compound; space group; case; theory; remark; result
trigonal Zn5Se4S; P3m1, trigonal; Se vacancy (V(Se)), under the most favorable growth conditions for the defect; ML-r²SCAN+rVV10 with HSE06 band edges; further charges may be stable; formation energy for EF in the middle of the band gap 1.9 eV
junction between InAsP (P content 31.25%) and In0.1875Al0.25Ga0.5625As0.3125Sb0.6875 on a (110) MgS0.5Te0.5 substrate; -; -; ML-HSE06 with spin–orbit coupling; this method failed a lab check; valence band offset of InAs0.6875P0.3125 with respect to In0.1875Al0.25Ga0.5625As0.3125Sb0.6875 -0.5 eV
BL GeGaSe; -; -; ML-r²SCAN+rVV10; this method failed a lab check; ideal work of separation 0.25 J/m²
a-Al2O3–crystalline CaTiN2 interface; -; -; ML-r2SCAN; "a learned potential made the glass; this method failed a lab check"; WF_eff 3.8 eV
monoclinic MnTlCl6; C2, monoclinic; -; ML-HSE06; -; predicted band gap 1.2 eV
orthorhombic Ni8In2P; Immm, orthorhombic; -; ML-r2SCAN; -; predicted band gap 0.0 eV
junction between β-Ga2O3 and β-(Al0.75Ga0.25)2O3 on a (001) β-Al1.5In0.25Ga0.25O3 substrate; -; -; an ML model of a dielectric-dependent hybrid with spin–orbit coupling; this method failed a lab check; valence band offset of β-Ga2O3 with respect to β-Al1.5Ga0.5O3 0.3 eV
monoclinic Na2Al2TeS3(20-1); C2, monoclinic; -; ML-r2SCAN; -; surface energy per unit area 0.5 J/m²
triclinic NaZnAsO4·2H2O; P-1, triclinic; -; ML-HSE06; -; predicted band gap 5.4 eV
Fm-3m Rh2P(110) on Pnma TcP3(100); -; -; ML-r²SCAN+rVV10 with HSE06 band edges; this method failed a lab check; Schottky barrier Φn 0.3 eV
orthorhombic AgMnAsO4; Pnma, orthorhombic; neutral O vacancy (V(O)), O-rich regime; ML-r²SCAN+U; -; E_f 2.2 eV
NaLiRhF6; P-31c; -; ML-r2SCAN; -; predicted band gap 0.4 eV
Co(0001)/Hf-terminated SrHfO3(101) interface; -; -; ML-r²SCAN+rVV10; this method failed a lab check; work of separation W_sep 1.6 J/m²
tetragonal CaCoIn6; P4/mmm, tetragonal; -; ML-r2SCAN; -; enthalpy of formation -0.2 eV atom⁻¹
cubic CsBr(110) grown on orthorhombic Ba2PdF6(100); -; -; ML-r²SCAN+rVV10 with HSE06 band edges; -; valence band offset of CsBr with respect to Ba2PdF6 0.5 eV
Sr3GaAl3; C2/m; (112) surface; ML-PBEsol; -; work function φ 3.1 eV